Crystal, Symmetry, System, Functional, Remark, Result
"tetragonal ZnSnAs₂(110)/tetragonal SnO₂(100) stack, lattice match 2", -, -, ML-r2SCAN+rVV10 with HSE06 band edges, -, valence band offset ΔE_v (positive if lower in SnO₂) 3.03 eV
PdCuBe₄, "F4̄3m, cubic", -, ML-r2SCAN+rVV10, -, E_form -0.29 eV/atom
Ti₃Ge₄As₂Os₂O₂₃, "P1̄, triclinic", -, ML-r2SCAN+rVV10, -, estimated band gap E_g 0.39 eV
GaPO₄(011̄2)–Ag(001) interface, -, -, ML-r2SCAN+rVV10 with HSE06 band edges, -, n-type barrier height 2.44 eV
RaCTeO₆, "P3̄1c, trigonal", -, ML-r2SCAN, -, total (electronic + ionic) dielectric constant 9.1
amorphous germanium-selenium (51 at.% Ge and 49 at.% Se), -, -, ML-r2SCAN, a learned potential made the glass, low-frequency dielectric constant 20.7
BaHfAlGa₃O₉, "Pmc2₁, orthorhombic", -, ML-r2SCAN, -, orientation-averaged linear expansion coefficient α(300 K) 6.3 ppm/K
a-Al₂₂.₃Si₁₂.₈Y₄.₈O₄₈.₁N₁₂, -, -, an ML model of a learned potential, -, ρ 3.15 g/cm3
Cu, Fm-3m, dilute Co solute, ML-r2SCAN, -, heat of solution ΔH_sol from the pure element 0.53 eV
TiW2O7, P21, -, ML-r2SCAN+U, -, K_0 200 GPa
Sc2MgC3, Immm, -, ML-r2SCAN, -, G-modulus 97 GPa
"P-4m2 Si3Ge(112) [diamond structure (110)] on P-3m1 SrZn2P2(0001), fit 2", -, -, ML-r2SCAN+rVV10 with HSE06 band edges, -, valence band offset ΔE_v (positive if lower in SrZn₂P₂) 0.27 eV
Na2Lu3AlPtO9, P63/m, -, ML-HSE06, -, estimated band gap E_g 4.21 eV
GeZrO₄, "P1̄, triclinic", N(O), ML-HSE06, further charges may be stable, trap level E_t − E_v (+/0) 1.71 eV
ordered Mg₀.₉₃₇₅Cd₀.₀₆₂₅S, "P4̄2m, tetragonal", -, ML-r2SCAN, -, G-modulus 21.4 GPa
crystalline WZrN₂/a-ZrO₂ interface, -, -, ML-r2SCAN, a learned potential made the glass; this method failed a lab check, eWF 4.16 eV
BaCd₂Sb₂, "Pnma, orthorhombic", -, ML-r2SCAN, -, G-modulus 18.0 GPa
Pm-3m BaNbO3(100) on F-43m GaP(111)B, -, -, ML-r2SCAN+rVV10, this method failed a lab check, separation work 1.67 J/m2
crystalline Re₃V/a-HfO₂ interface, -, -, ML-r2SCAN, a learned potential made the glass; this method failed a lab check, eWF 4.24 eV
"amorphous SiO₂/HfO₂ with a mixed-oxide dipole layer (50% B, 50% Ta)", -, -, ML-r2SCAN, a learned potential made the glass; this method failed a lab check; the HfO2 is largely crystalline, ΔV_th -0.218 V
"largely disordered BaRu/a-HfO₂ interface, with 4.5 interfacial O atoms per nm²", -, -, ML-r2SCAN, a learned potential made the glass, unrelaxed work of separation 2.70 J/m2
Li₂ScMnSnSb, "P3m1, trigonal", -, ML-HSE06, -, estimated band gap E_g 0.23 eV
Ti4Zn3Al, Pmmm, -, ML-HSE06, -, estimated band gap E_g 0.00 eV
CoTlO₂, "R3̄m, rhombohedral", "oxygen diffusion via vacancies, path: the easiest", ML-r2SCAN+U on a learned potential's paths, -, diffusion energy barrier 2.06 eV